Compound & Functional & Remark & Threshold shift [V] \\
\hline
amorphous SiO2/HfO2 interface with 3.6×10¹⁴ cations per cm² (50% Al, 50% La) added as an oxide layer & ML-DFT (r2SCAN) & a learned potential made the glass; this method failed a lab check; the HfO2 is largely crystalline & -0.351 \\
amorphous SiO2/HfO2 stack with an oxide layer whose cations are 75% polonium and 25% sodium & ML-DFT (r2SCAN) & a learned potential made the glass; this method failed a lab check; the HfO2 is largely crystalline & -1.040 \\
amorphous SiO2/HfO2 interface with 3.6×10¹⁴ cations per cm² (50% Pa, 50% Ta) added as an oxide layer & ML-DFT (r2SCAN) & a learned potential made the glass; this method failed a lab check; the HfO2 is largely crystalline & -0.208 \\
amorphous SiO2/HfO2 stack with an oxide layer whose cations are 75% ytterbium and 25% tin & ML-DFT (r2SCAN) & a learned potential made the glass; this method failed a lab check; the HfO2 is largely crystalline & -0.196 \\
amorphous SiO2/HfO2 stack with an oxide layer whose cations are 75% promethium and 25% tantalum & ML-DFT (r2SCAN) & a learned potential made the glass; this method failed a lab check; the HfO2 is largely crystalline & -0.401 \\
amorphous SiO2/HfO2 with an oxide layer of 75% Ti and 25% La & ML-DFT (r2SCAN) & a learned potential made the glass; this method failed a lab check; the HfO2 is largely crystalline & -0.219 \\
amorphous SiO2/HfO2 with an oxide layer of 75% P and 25% Mg & ML-DFT (r2SCAN) & a learned potential made the glass; this method failed a lab check; the HfO2 is largely crystalline & -0.414 \\
amorphous SiO2/HfO2 interface with 3.6×10¹⁴ cations per cm² (50% Cr, 50% Ta) added as an oxide layer & ML-DFT (r2SCAN) & a learned potential made the glass; this method failed a lab check; the HfO2 is largely crystalline & -0.308 \\
amorphous SiO2/HfO2 interface with 3.6×10¹⁴ cations per cm² (50% Dy, 50% Zr) added as an oxide layer & ML-DFT (r2SCAN) & a learned potential made the glass; this method failed a lab check; the HfO2 is largely crystalline & -0.233 \\
amorphous SiO2/HfO2 with an oxide layer of 75% Li and 25% Ge & ML-DFT (r2SCAN) & a learned potential made the glass; this method failed a lab check; the HfO2 is largely crystalline & -0.713 \\
amorphous SiO2/HfO2 stack with an oxide layer whose cations are 50% calcium and 50% zirconium & ML-DFT (r2SCAN) & a learned potential made the glass; this method failed a lab check; the HfO2 is largely crystalline & -0.494 \\
amorphous SiO2/HfO2 stack with an oxide layer whose cations are 75% vanadium and 25% tin & ML-DFT (r2SCAN) & a learned potential made the glass; this method failed a lab check; the HfO2 is largely crystalline & -0.178 \\
amorphous SiO2/HfO2 stack with an oxide layer whose cations are 75% tantalum and 25% dysprosium & ML-DFT (r2SCAN) & a learned potential made the glass; this method failed a lab check; the HfO2 is largely crystalline & -0.148 \\
amorphous SiO2/HfO2 stack with an oxide layer whose cations are 75% scandium and 25% magnesium & ML-DFT (r2SCAN) & a learned potential made the glass; this method failed a lab check; the HfO2 is largely crystalline & -0.185 \\
amorphous SiO2/HfO2 stack with an oxide layer whose cations are 75% thallium and 25% praseodymium & ML-DFT (r2SCAN) & a learned potential made the glass; this method failed a lab check; the HfO2 is largely crystalline & -1.046 \\
amorphous SiO2/HfO2 stack with an oxide layer whose cations are 50% promethium and 50% strontium & ML-DFT (r2SCAN) & a learned potential made the glass; this method failed a lab check; the HfO2 is largely crystalline & -0.912 \\